Estimates, from a fitted model

For each compound: ML-estimated atomic volume [Å³/atom]; ML-estimated highest phonon frequency [cm⁻¹]; ML-estimated total thermal conductivity [W/(m K)]; ML-estimated modulus of rigidity [gigapascals]
Sr<sub>2</sub>SiIrO<sub>6</sub>: 11.79, 859, 3.00, 54
Cs<sub>7</sub>PtC<sub>3</sub>ClO: 34.6, 1211, 0.54, 6.7
Y<sub>4</sub>Ge<sub>2</sub>S<sub>3</sub>O<sub>7</sub>: 15.10, 711, 2.71, 54
BaNd<sub>2</sub>In<sub>2</sub>O<sub>7</sub> (space group P4<sub>2</sub>/mnm, #136): 14.79, 658, 2.41, 64
CoNb<sub>2</sub>: 15.48, 301, 14.9, 62
Sr<sub>9</sub>Cu<sub>7</sub>Cl<sub>2</sub>O<sub>15</sub>: 14.92, 602, 2.57, 49.1
Li3H24RuBr6O12: 11.50, 3080, 1.54, 9.4
AuKS<sub>2</sub> (space group P2<sub>1</sub>/c, #14): 25.1, 364, 1.17, 10.0
Li2CoH4Se2O10: 10.35, 2097, 1.72, 23.3
Rb2CrH8Cl5O4: 16.20, 2511, 1.01, 8.1
Co<sub>3</sub>Sb<sub>4</sub>S<sub>3</sub>: 18.14, 363, 5.1, 66
KNaZrSi<sub>3</sub>Ag<sub>4</sub>O<sub>11</sub>: 13.85, 1010, 0.97, 31.1
Ru9Cl8O4: 17.92, 726, 3.33, 22.8
Li<sub>13</sub>In<sub>21</sub>Cu<sub>6</sub> (space group Im-3, #204): 19.55, 308, 51, 25.1
Cr<sub>2</sub>BrF<sub>10</sub>: 15.16, 788, 1.09, 7.4
Tl<sub>5</sub>MnFe<sub>4</sub>: 18.15, 204, 7.3, 25.5
In<sub>7</sub>S<sub>3</sub>: 25.2, 233, 3.11, 18.3
CrAuBr6: 29.4, 289, 0.73, 8.1
ZrGaCu<sub>2</sub>: 14.84, 213, 33.7, 54
Nd<sub>3</sub>Rh<sub>4</sub>Zn<sub>13</sub>: 16.83, 250, 17.7, 42.7
Zn<sub>3</sub>H<sub>18</sub>Pt<sub>9</sub>C<sub>6</sub>S<sub>3</sub>N<sub>4</sub>: 11.63, 2985, 2.19, 20.4
GaCuTeS: 22.6, 331, 3.33, 29.7
CsErMo2O8: 17.52, 963, 2.21, 18.8
Eu<sub>2</sub>Te<sub>4</sub>SO<sub>14</sub>: 14.76, 955, 1.71, 26.5
Sr<sub>2</sub>Ga<sub>13</sub>Ru<sub>4</sub>: 17.82, 277, 8.7, 51
NiCu8C1.08O0.92S2N6: 13.00, 1362, 1.63, 22.7
InBiSeN<sub>4</sub>: 18.56, 1207, 2.31, 21.6
K<sub>2</sub>ZnMg<sub>3</sub>Nb<sub>3</sub>O<sub>12</sub>F: 12.99, 893, 1.65, 50
Ge<sub>9</sub>Na<sub>8</sub>BrKO (space group P-1, #2): 25.5, 405, 0.85, 13.2
Na1.94K0.06CuI4H4O2: 22.2, 2272, 0.72, 6.8
CeNi10N4: 10.63, 610, 10.4, 74
Ag2H5C2SN5O5: 11.42, 3301, 0.88, 7.8